Estimates from a network trained on simulations for known or invented materials.

orthorhombic MnZn₃S₄ (manganese zinc sulfide) (Pmn2₁, #31) was studied in ML-HSE, where its predicted band gap equals 3.47 eV.
rhombohedral La₃Zr₉Al₄Zn₉Pt₃ (R-3m, #166) was studied in ML-HSE, where its predicted band gap equals 0.00 eV.
Within ML-HSE, monoclinic InMo₃SeS₂ (P2, #3) is found to have a predicted band gap of 0.00 eV.
Within ML-HSE, BaNbO2N (P4mm) is found to have a predicted band gap of 2.52 eV.
Within ML-DD-RSH-CAM with spin-orbit coupling, tetragonal NiSiN₂ (P4₂/mmc, #131) is found to have a predicted band gap of 2.48 eV.
Within ML-HSE, rhombohedral ScMnPb₃S₃ (scandium manganese lead sulfide) (R-3, #148) is found to have a predicted band gap of 0.00 eV.
monoclinic C₁₁H₁₂N₄ (C2/c, #15) was studied in ML-HSE, where its predicted band gap equals 4.00 eV.
cubic ReGa₂₆N₂₇ (rhenium gallium nitride) (F-43m, #216) was studied in ML-HSE, where its predicted band gap equals 0.87 eV.
orthorhombic strontium pyroantimonate (Cmcm, #63) was studied in ML-GW (G₀W₀@HSE06), where its predicted band gap equals 4.34 eV.
Within ML-HSE, triclinic LiCuO₂ (lithium copper oxide) (P1, #1) is found to have a predicted band gap of 2.02 eV.
Within ML-HSE, CsRb2Ba9Sc3AlP11 (Pc) is found to have a predicted band gap of 1.78 eV.
Within ML-HSE, triclinic Cs₄NdPuCl₁₀ (cesium neodymium plutonium chloride) (P-1, #2) (remark: 4f levels left out) is found to have a predicted band gap of 3.58 eV.
Within ML-HSE, orthorhombic CsVNpTe₃ (cesium vanadium neptunium telluride) (Cmcm, #63) is found to have a predicted band gap of 1.07 eV.
CaSnS3 (Pnma) was studied in ML-GW (G₀W₀@r2SCAN), where its predicted band gap equals 1.97 eV.
SrLaNb2O3N3 (Pmc21) was studied in ML-HSE, where its predicted band gap equals 2.46 eV.
Within ML-HSE, orthorhombic Li₂MgZrS₄ (lithium magnesium zirconium sulfide) (Imm2, #44) is found to have a predicted band gap of 1.74 eV.